Task: estimate the ML-r2SCAN result for oxygen in iridium at 650 K.
Answer: grain-boundary segregation free energy ΔG_seg -1.39 eV

Q: What does ML-r2SCAN give for boron in palladium at 550 K?
A: The grain-boundary segregation free energy ΔG_seg is -0.35 eV.

Task: estimate the ML-r2SCAN result for indium in copper at 500 K.
Answer: grain-boundary segregation free energy ΔG_seg -0.56 eV

Q: What does ML-r2SCAN give for gold in copper at 850 K?
A: The grain-boundary segregation free energy ΔG_seg is -0.32 eV.